FrRh$_2$O$_4$(100) surface in P2/m, No. 10 / ML-RPBE / RPBE ΔE$_{ads}$(*Cl): -0.53 eV
SrIn$_2$P$_2$ (0001) grown on WSe$_2$ (0001) / ML-r²SCAN+rVV10 (remark: this method failed a lab check) / work of separation W$_{sep}$: 0.53 J m-2
In0.375Al0.625As0.625P0.375/GaAs on GaP(001) / ML-HSE06 + spin-orbit coupling (remark: this method failed a lab check) / VBO (first layer relative to the second layer): -0.42 eV
Ag$_5$MnS$_6$ in C2/m, No. 12 / ML-r²SCAN+rVV10 / heat of formation: -0.23 eV atom⁻¹
Ga16RbBi7Br40 in Cm / ML-HSEsol / estimated VBM–CBM gap: 2.36 eV
KTaW$_5$S$_{12}$ in Pm, No. 6, H interstitial, Δμ at the growth limit of lowest defect ΔH$_f$ / ML-r²SCAN+rVV10 with HSE06 band edges (remark: further charges may be stable) / formation energy (E$_F$ = E$_g$/2): 1.69 eV
sodium zirconate in C2/c, No. 15 / ML-DFT (r2SCAN) / ε$_∞$ (r2SCAN): 3.32
AlGeB$_2$Mo$_2$ in Pca2$_1$, No. 29, Ge–Mo antisite pair, charge: 0 / ML-DFT (r2SCAN) / antisite pair formation energy (nearby sites): 3.33 eV
ordered Sb$_2$Se$_{0.75}$S$_{2.25}$ in P$\bar{1}$, No. 2 / ML-r²SCAN+D4 / estimated VBM–CBM gap: 1.37 eV
LiMnHP$_3$O$_{10}$ in C2/c, No. 15 / ML-r²SCAN+U / heat of formation: -2.32 eV atom⁻¹
RbPbSbO3 in P21/m / ML-DFT (r2SCAN) / m$_h$: 1.80 m₀
Fm-3m NbN(100) on Pm-3m HfIr3(110) / ML-r²SCAN+rVV10 (remark: this method failed a lab check) / work of separation W$_{sep}$: 3.69 J m-2
amorphous Si$_{26}$Li$_{14.6}$O$_{59.3}$ / ML-DFT (r2SCAN) (remark: a learned potential made the glass) / static relative permittivity: 5.46
amorphous Al47Sr30As23 oxide / an ML model of a learned potential / mass density (ρ): 3.60 g/cm³
amorphous Ta$_{21.1}$Al$_{10.4}$O$_{68.5}$ / ML-hybrid DFT (HSE06) (remark: a learned potential made the glass) / estimated band gap including tail states: 4.73 eV
Mg3Ta14Be9S7N21 in Imm2 / ML-DFT (r2SCAN) / heat of formation: -1.32 eV atom⁻¹
indium phosphate in Cmcm, No. 63, N-on-O substitution / ML-DD-RSH-CAM (remark: further charges may be stable) / ε(0/+1) − E$_v$: 1.56 eV
Pr$_2$FePtN in P4/mmm, No. 123 / ML-DFT (r2SCAN) / plasma frequency ω$_p$: 3.18 eV
C$_6$H$_{12}$Br$_2$N$_4$NiO$_2$(100) surface in P2$_1$/c, No. 14 / ML-r²SCAN+rVV10 / IP: 5.56 eV
crystalline Mo3WN4 on amorphous HfO2 / ML-DFT (r2SCAN) (remark: a learned potential made the glass) / unrelaxed work of separation: 2.32 J m-2
Bi(0001) on NiGe(011) (MnP structure) / ML-r²SCAN+rVV10 (remark: this method failed a lab check) / work of separation W$_{sep}$: 0.84 J m-2
In$_5$As$_4$Se in Immm, No. 71 / ML-DFT (r2SCAN) / electron-phonon resistivity at 300 K: 23.0 uOhm cm
ZrZnGa in P$\bar{6}$m2, No. 187 / ML-DFT (r2SCAN) / heat of formation: -0.55 eV atom⁻¹
amorphous ZrO$_2$/RuSr interface / ML-DFT (r2SCAN) (remark: a learned potential made the glass; this method failed a lab check) / effective metal work function: 3.56 eV
BiPdSe in P213, (100) surface / ML-r²SCAN+rVV10 / surface energy: 0.68 J m-2
Ag$_2$CuS$_2$(110) surface in C2/m, No. 12 / ML-DFT (r2SCAN) / WF: 5.44 eV
LaZn$_5$Al$_7$ in Imm2, No. 44 / ML-DFT (r2SCAN) / plasma frequency ω$_p$: 5.94 eV
Ba$_3$TiS$_5$ in I4/mcm, No. 140, F-on-S substitution / ML-hybrid DFT (HSE06) (remark: further charges may be stable) / ε(0/+1) − E$_v$: 2.13 eV
stack of two InNiTe$_3$ monolayers / ML-r²SCAN+rVV10 (remark: this method failed a lab check) / ideal work of separation: 0.401 J m-2
Sr$_7$Li$_2$V$_7$Sb$_7$O$_{44}$ in P312, No. 149, at a temperature of 300 K / ML-DFT (r2SCAN) / isotopically pure κ$_{ph}$: 1.41 W m-1 K-1
KCoSbClF$_6$ in P2, No. 3 / ML-r²SCAN+U (remark: without LO-TO splitting) / highest phonon wavenumber at q = 0 (without LO–TO splitting): 564 cm⁻¹
AuAlWO$_6$ in Cmce, No. 64 / ML-DFT (r2SCAN) / m$_h$: 1.83 m₀